Task: estimate the ML-r2SCAN result for a (001) slab of Sc3MgIn2 (space group C2/m, no. 12).
Answer: work function 3.5 eV

Q: What does ML-r2SCAN give for a (101) slab of RhCu5Au6 (space group Immm, no. 71)?
A: The work function is 4.9 eV.

Task: estimate the ML-r2SCAN+rVV10 result for a (102) slab of Rh3Bi14 (space group Fddd, no. 70).
Answer: work function 4.1 eV

Q: What does ML-PBEsol give for a (0001) slab of Ba8Al3Ga12Ir2Pt15 (space group R-3m, no. 166)?
A: The work function is 2.2 eV.

Q: What does ML-r2SCAN give for a (101) slab of CsTa3Cu3Ge6C8 (space group Pnma, no. 62)?
A: The work function is 3.7 eV.

Task: estimate the ML-r2SCAN result for a (111) slab of TiAu2Sb (space group Fm-3m, no. 225).
Answer: work function 4.8 eV

Q: What does ML-r2SCAN give for a (10-11) slab of Zr5In3N2 (space group R-3m, no. 166)?
A: The work function is 3.8 eV.

Q: What does ML-r2SCAN give for a (11-20) slab of Ta4GaC2S (space group P-6m2, no. 187)?
A: The work function is 3.8 eV.

Task: estimate the ML-r2SCAN result for the (102) surface of Cu5AgBe3B (space group P4mm).
Answer: work function 4.8 eV

Task: estimate the ML-r2SCAN result for a (01-18) slab of CaCuO3 (space group R-3c, no. 167).
Answer: work function 6.1 eV

Task: estimate the ML-r2SCAN result for the (110) surface of WPd2Zn (space group Pmma).
Answer: work function 4.8 eV

Task: estimate the ML-r2SCAN result for a (31-2) slab of W4C5 (space group C2/m, no. 12).
Answer: work function 4.3 eV